Surrogate-model predictions

Interstitial nickel beside a V_B vacancy in cubic BN was studied in ML-HSE06, where its binding energy (Fermi level at the valence band's top) equals 2.81 eV. The nearest-neighbour configuration of Y on the Ge sublattice and substitutional Si on the Ge site in α-quartz GeO2 in P3121 was studied in ML-HSE06 (remark: shallow levels aren't counted), where its ε(+2/+1) above the valence band maximum equals 0.54 eV. Mn interstitial in the +2 charge state in SiGe in F-43m (ordered zinc-blende) was studied in estimated HSE06, where its activation energy for migration equals 0.76 eV. A nearest-neighbor pair of a Na atom at an interstitial site and a Fe_In substitution in InGaZnO4 in P2/m (an ordered alloy) was studied in ML-HSE06 (remark: shallow levels aren't counted), where its (+1/0) level measured from the valence band maximum equals 2.05 eV. Within surrogate r²SCAN, vanadium migration by the interstitial mechanism in InP in F-43m (zinc-blende, charge +3) is found to have a migration barrier of 1.43 eV. Within surrogate r2SCAN, N(i) with charge +1 in ZrO2 in P42/nmc (tetragonal) is found to have an energy barrier for diffusion (excluding formation) of 1.39 eV. Within ML-estimated HSE06, a nearest-neighbor pair of an extra, interstitial Li atom and Y at a Be site in wurtzite BeO in P63mc (remark: shallow levels aren't counted) is found to have a 0/-2 thermodynamic level (from VBM) of 8.94 eV. Within ML-predicted r2SCAN, the Mo_Si-V_Si pair carrying total charge 0 in SiC in P63mc (4H) is found to have an activation energy for migration of 5.14 eV. A Cl atom occupying an O site paired with a H interstitial in zircon-type ZrSiO4 was studied in estimated HSE06, where its binding energy (positive if they attract) (Cl_O(-1) + H_i(-1) → Cl_O–H_i(-2)) equals 0.08 eV. Within ML-estimated HSE06, the N interstitial directly beside a single Y atom replacing Al in theta-Al2O3 is found to have a binding energy of the neutral pair of 0.22 eV. Within estimated HSE06, the S_O-Zn_Cu complex in cuprite Cu2O is found to have a neutral-state association energy of 0.14 eV. Within ML-predicted HSE06, the Nb_Ca–V_Ca complex in charge state +1 in CaF2 in Fm-3m (fluorite-type) is found to have a migration barrier of 3.11 eV. Within surrogate HSE06, the 1NN complex of Li at a site normally held by Y with the Sc_Y substitutional defect in cubic Y2O3 in Ia-3 (remark: shallow levels aren't counted) is found to have a transition level above valence band (+1/0) of 0.86 eV. Na substituting for Al with the Li_Al substitutional defect as its nearest neighbour in wurtzite AlN was studied in estimated HSE06, where its binding energy in the neutral charge state equals 1.46 eV. Within ML-r2SCAN, vacancy-mediated S_Al (V_Al partner) in Al (fcc) is found to have a rate-limiting migration barrier of 1.06 eV. Within ML-HSE06, Be on Sc's site next to Te on O's site in bixbyite Sc2O3 is found to have a binding energy (positive if they attract) (Be_Sc(-1) + Te_O(0) → Be_Sc–Te_O(-1)) of 1.65 eV.